Zn2MoSiN4 [Pc], for T = 300 K / ML-r²SCAN / kL (no isotope scattering) 26 W/m-K
K2Pt2S3 [I213], for T = 300 K / ML-r²SCAN / kL (no isotope scattering) 1.1 W/m-K
ordered Sr0.6Ca0.4O [P-3m1] / ML-r²SCAN / Tr(κL)/3 of the isotopically pure material at 300 K (BTE, r2SCAN functional) 6 W/m-K
Ba2CrBiO6 [Cmc21], at 300 K / ML-r²SCAN / kL (no isotope scattering) 1.2 W/m-K
K2V3Mo2O14 [P1] / ML-r²SCAN / Tr(κL)/3 of the isotopically pure material at 300 K (BTE, r2SCAN functional) 1.1 W/m-K
Ba5As8 [C2/m], for T = 300 K / ML-r2SCAN+rVV10 / kL (no isotope scattering) 1.0 W/m-K
Ca6SnO8 [Fm-3m] / ML-r²SCAN / Tr(κL)/3 of the isotopically pure material at 300 K (BTE, r2SCAN functional) 9 W/m-K
K2NiVS4 [Fddd] / ML-r2SCAN+rVV10 / Tr(κL)/3 of the isotopically pure material at 300 K (BTE, r2SCAN functional) 1.1 W/m-K
Cu16O7N [I-43m], for T = 300 K / ML-r2SCAN+U / kL (no isotope scattering) 1.9 W/m-K
Rb2PaTaO6 [Fm-3m] / ML-r²SCAN / Tr(κL)/3 of the isotopically pure material at 300 K (BTE, r2SCAN functional) 7 W/m-K
ordered AgAlSe1.5S0.5 [C2] / ML-r2SCAN+rVV10 / Tr(κL)/3 of the isotopically pure material at 300 K (BTE, r2SCAN functional) 0.7 W/m-K
ordered K0.5Na0.5InP2S7 [C2], for T = 300 K / ML-r²SCAN / kL (no isotope scattering) 0.5 W/m-K
LaYSc2O6 [Pmn21], temperature: 300 / ML-r²SCAN / Tr(κL)/3 of the isotopically pure material at 300 K (BTE, r2SCAN functional) 3 W/m-K
PtHfO4 [P2/c] / ML-r²SCAN / Tr(κL)/3 of the isotopically pure material at 300 K (BTE, r2SCAN functional) 19 W/m-K
SrBi2HfO6 [R3], for T = 300 K / ML-r²SCAN / kL (no isotope scattering) 1.6 W/m-K
CsCeMnO3 [Cmcm], for T = 300 K / ML-r2SCAN+U / kL (no isotope scattering) 2.6 W/m-K